# ML estimates (not first-principles results)

InAlAs (In fraction 0.375)/In0.125Al0.625Ga0.25As0.5Sb0.5, (001) orientation, at the in-plane lattice constant of Si0.3125Ge0.6875 was studied in ML-HSE06 + spin-orbit coupling (remark: this method failed a lab check), where its hole barrier from the first layer into the second equals -0.6 eV.
Cd0.5625Mg0.4375Se0.6875Te0.3125/Al0.1875Ga0.8125As0.3125Sb0.6875, (110) orientation, at the in-plane lattice constant of ZnTe was studied in ML-HSE06 + spin-orbit coupling (remark: this method failed a lab check), where its hole barrier from the first layer into the second equals -1.3 eV.
GaAs/GaAsP (P fraction 0.75), (110) orientation, at the in-plane lattice constant of GaP was studied in ML-HSE06 + spin-orbit coupling (remark: this method failed a lab check), where its hole barrier from the first layer into the second equals 0.6 eV.
SiGe (Ge fraction 0.53125)/SiGe (Ge fraction 0.59375), (001) orientation, at the in-plane lattice constant of Si0.5Ge0.5 was studied in ML-HSE06 + spin-orbit coupling (remark: this method failed a lab check), where its hole barrier from the first layer into the second equals -0.1 eV.
InGaAs (In fraction 0.875)/AlGaAs (Al fraction 0.875), (001) orientation, at the in-plane lattice constant of GaAs was studied in ML-HSE06 + spin-orbit coupling (remark: this method failed a lab check), where its hole barrier from the first layer into the second equals 0.8 eV.
Within ML-HSE06 + spin-orbit coupling, Si0.625Ge0.375/Si0.9375Ge0.0625 on Ge(001) (remark: this method failed a lab check) is found to have a hole barrier from the first layer into the second of 0.1 eV.
Within ML-HSE06 + spin-orbit coupling, InAlAs (In fraction 0.5)/InGaSb (In fraction 0.1875), (001) orientation, at the in-plane lattice constant of In0.125Al0.875Sb (remark: this method failed a lab check) is found to have a hole barrier from the first layer into the second of -0.6 eV.
Within ML-HSE06 + spin-orbit coupling, In0.875Al0.0625Ga0.0625As0.9375Sb0.0625/GaAs, (110) orientation, at the in-plane lattice constant of GaSb (remark: this method failed a lab check) is found to have a hole barrier from the first layer into the second of -0.2 eV.
Within ML-HSE06 + spin-orbit coupling, In0.25Ga0.75As/GaAs0.75P0.25 on GaAs(001) (remark: this method failed a lab check) is found to have a hole barrier from the first layer into the second of 0.2 eV.
Within ML-HSE06 + spin-orbit coupling, InGaP (In fraction 0.5)/InP, (110) orientation, at the in-plane lattice constant of GaAs (remark: this method failed a lab check) is found to have a hole barrier from the first layer into the second of -0.2 eV.
Within ML-HSE06 + spin-orbit coupling, AlAs0.3125P0.5625Sb0.125/In0.125Al0.125Ga0.75As0.8125Sb0.1875, (001) orientation, at the in-plane lattice constant of GaAs (remark: this method failed a lab check) is found to have a hole barrier from the first layer into the second of -0.8 eV.
MgS0.125Te0.875/ZnTe on CdTe(001) was studied in ML-HSE06 + spin-orbit coupling (remark: this method failed a lab check), where its hole barrier from the first layer into the second equals -0.9 eV.